Estimated by a model fitted to DFT

With surrogate r2SCAN+rVV10, we obtain for Fm-3m Rb2PtCl6(100) on I-42m Ag2BaGeS4(001) an interface separation energy of 0.23 J/m².